Estimates, from a fitted model

# ML-estimated fundamental gap [eV]
Zr₀.₅Ti₀.₅S₃ 1.4
CaHf(BO3)2 6.5
LiGa₀.₄₇In₀.₅₃Se₂ 2.8
Li₂Mn(GeSe₃)₂ 1.9
Gd₂ZnO₄ 4.6
Cu6Sn6H12S24 1.6
Ca4Br3O2 5.6
Cs₃P 1.1
Li2Sn(PS3)2 2.6
KBeSb 1.4
CsPbCl₂.₈₅Br₀.₁₅ 2.9
Ga₂PdS₄ 1.8
K₂MnH₉ 3.5
SnSe₀.₉₈S₀.₀₂ 0.9
SFe2Se 0.9
RbSc0.5In0.5Se2 2.3